Predictions of a model fitted to DFT for materials that may not exist.

SrYCuGaO₅ [Pmm2, no. 25] by ML-HSE06 → electronic contribution to the dielectric constant 3.99
Hf3Zn3O [Fd-3m], (100) surface by ML-r2SCAN → surface formation energy 1.95 J/m²
Sn contact on CdZnTe₂(110) by ML-r2SCAN → interfacial energy 0.41 J/m²
InAsP (P content 68.75%)/Al₀.₆₂₅Ga₀.₃₇₅P₀.₅Sb₀.₅ interface (substrate: InP(001)) by ML-HSE06+SOC (remark: this method failed a lab check) → CBM of Al₀.₆₂₅Ga₀.₃₇₅P₀.₅Sb₀.₅ relative to InAs₀.₃₁₂₅P₀.₆₈₇₅ 0.59 eV